{"compound": "monoclinic CaSiN2", "space_group": "P21/c, monoclinic", "system": "substitutional phosphorus impurity at the silicon site, in the growth limit that most favours this defect", "method": "ML-r²SCAN with HSE06 band edges", "remark": "further charges may be stable", "midgap formation energy [eV]": 0.57}
{"compound": "Ag", "system": "isolated In solute atom", "method": "ML-r²SCAN", "enthalpy of dissolution of the solute from its elemental form [eV]": -0.28}
{"compound": "monoclinic intermetallic Na4Mg2Zr2Pb3", "space_group": "C2/m, monoclinic", "system": "(0 0 1) slab", "method": "ML-r²SCAN", "work function φ [eV]": 2.60}
{"compound": "Fm-3m RbF(100) on R-3c Al2O3(0001)", "method": "ML-r²SCAN+rVV10 with HSE06 band edges", "hole barrier from RbF into Al2O3 [eV]": -1.84}
{"compound": "tetragonal CaCuSiIr4Ru", "space_group": "P-4m2, tetragonal", "method": "ML-r²SCAN", "shear modulus of elasticity [GPa]": 80}
{"compound": "trigonal manganese hafnium bromide MnHfBr6", "space_group": "P-31c, trigonal", "method": "ML-r²SCAN+U+rVV10", "CBM effective mass [m_0]": 4.7}
{"compound": "melt-quenched amorphous Si0.58Al0.42O0.583N0.805", "method": "ML-r²SCAN+rVV10", "remark": "a learned potential made the glass", "density [g/cc]": 2.97}
{"compound": "InP", "space_group": "F-43m", "system": "Sr on In's site", "method": "an ML model of the study of a defect (r²SCAN, against HSE06's band edges)", "remark": "further charges may be stable", "defect formation enthalpy at mid-gap E_F under the growth conditions most favourable to the defect [eV]": 2.27}